Estimated by a model fitted to DFT

{"formula": "Cu(001) on VB(111) (CrB type)", "xc": "estimated r2SCAN+rVV10", "remark": "this method has passed no lab check, and failed one on pairs that react", "ideal work of separation [J/m^2]": 3.83}
{"formula": "pyrite-type PdSb2(110)/rhombohedral BiAlO3(11-20) junction", "xc": "estimated r2SCAN+rVV10", "remark": "this method failed a lab check: work of separation", "ideal work of separation [J/m^2]": 1.05}